Estimates, from a fitted model

# ML-estimated band gap [electron-volts]; ML-estimated highest phonon frequency [cm⁻¹]; ML-estimated melting point [K]; ML-estimated Young's modulus [gigapascals]
KLi15Sb2SeO16 | 4.80 760 1314 116
AuAgZrSe4 | 0.77 260 1109 41.2
Ti0.97Pt0.03O2 | 3.08 830 2043 265
Sr2ZnS2Cu2Se2 | 2.28 300 1395 79
PdBiSe2Br | 0.84 240 891 37.3
LiCuAsPd0.1O3.9 (space group #62) | 2.87 930 1143 101
GeB2O3F2 | 5.73 1100 858 115
RbSbO3 | 4.06 710 1679 90
Ba0.04TiCa0.96Se3 | 0.32 300 1324 62
Cs4Sm0.1Sb0.9Zr3Se7 | 1.26 280 1419 36.7
Ba0.9Sr0.1Zr2F10 | 8.06 640 931 41.5
NdGaSe3 | 1.71 260 1325 69
Sn3P0.8Sb0.2O4F3 | 3.96 1000 750 30.5
RbMg4Mo2P7 | 0.96 480 1426 71
CdLa2O4 | 3.93 550 1923 121
KYbO2 | 4.47 510 2078 128
SrZnSeO | 3.07 570 1562 78
Li0.5Zn0.18Sn1.82B0.5N3 | 2.11 1200 1461 165
YbIn(FeO3)2 | 2.03 660 1900 192
Cs2ZnSiGe4O12 | 4.95 1000 1357 96
DyFe3(ScO3)4 | 2.15 700 1955 210
CuInS0.76Se1.24 | 1.11 300 1219 63
MgAg2SiO4 (space group #31) | 2.91 960 1383 63
CoFe4MgO8 | 1.73 680 1747 175